At the ML-HSE06 + spin-orbit coupling level, the AlAs/In0.6875Al0.3125As interface, strained to AlP (001) (remark: this method failed a lab check) shows a barrier height for electrons going from AlAs to In0.6875Al0.3125As of -0.12 eV.